Surrogate-model predictions

The (Li_i + Mo_Al) complex in aluminum arsenide AlAs was studied in ML-predicted HSE (remark: shallow levels aren't counted), where its (0/+1) donor level above the valence band equals 1.31 eV.

The (Zr_Ga + Ge_Ga) complex in gallium arsenide GaAs was studied in ML-predicted HSE (remark: shallow levels aren't counted), where its (0/+2) transition level above the valence band equals 1.33 eV.